formula	space group	case	theory	remark	result
Al₃BiSb₂	Cmc2₁	Alᵢ	ML-DD-RSH-CAM	further charges may be stable	transition level above valence band (+1/0) 1.41 eV
amorphous Ga43Se57	-	-	ML-r²SCAN+D3	a learned potential made the glass	formation energy -0.63 eV/atom
Li3CaCu4RhO10	C2/c	-	ML-r²SCAN+U	-	hole mass 4.7 m_e
KCrZrS₄	P2/m	(001) surface plane, from the bulk band edges	ML-r²SCAN+rVV10	-	ionization potential 2.51 eV
SrZn2P2	P-4m2	-	ML-DFT-r2SCAN	-	electronic permittivity 9.8
SiAs₂	Pbam	P(As), growth conditions giving the lowest defect formation energy	ML-r²SCAN+rVV10 with HSE06 band edges	further charges may be stable	formation energy with Fermi level in mid gap -0.05 eV
Zn₄CoTe₄	I4̄2m	-	ML-DD-r²SCANH with spin-orbit coupling	-	estimated band gap 1.73 eV
Ba₃RuO₅	P2₁/m	(101) surface plane	ML-DFT-r2SCAN	-	surface energy 0.64 J/m2